1. monoclinic Rb2HSbO4·2H2O (No. 14): ML-r²SCAN (remark: without LO-TO splitting) highest zone-center phonon 3552 cm⁻¹
2. SrBi2Al4O12 (P3c1): ML-r²SCAN (remark: without LO-TO splitting) highest zone-center phonon 749 cm⁻¹
3. MgSO4 (P42/m): ML-r²SCAN (remark: without LO-TO splitting) highest zone-center phonon 1245 cm⁻¹
4. tetragonal Bi4V2CaO12 (No. 124): ML-r2SCANh (remark: without LO-TO splitting) highest zone-center phonon 894 cm⁻¹
5. tetragonal Au3Ru3IrAg9Y16 (No. 123): ML-r²SCAN (remark: without LO-TO splitting) highest zone-center phonon 185 cm⁻¹
6. tetragonal Cu2SrSiS4 (No. 121): ML-r²SCAN (remark: without LO-TO splitting) highest zone-center phonon 513 cm⁻¹
7. cubic caesium phosphate (Cs3PO4) (No. 198): ML-r²SCAN (remark: without LO-TO splitting) highest zone-center phonon 1015 cm⁻¹
8. ZnMn3O6 (P63): ML-r2SCAN+U (remark: without LO-TO splitting) highest zone-center phonon 681 cm⁻¹
9. monoclinic SrPdCuO4 (No. 12): ML-r²SCAN (remark: without LO-TO splitting) highest zone-center phonon 617 cm⁻¹
10. tetragonal NiCaGe (No. 129): ML-r²SCAN (remark: without LO-TO splitting) highest zone-center phonon 234 cm⁻¹
11. Cs4K6Sn5O15 (Pnma): ML-r²SCAN (remark: without LO-TO splitting) highest zone-center phonon 734 cm⁻¹
12. hexagonal Ru2ErBa3O9 (No. 194): ML-r²SCAN (remark: without LO-TO splitting) highest zone-center phonon 799 cm⁻¹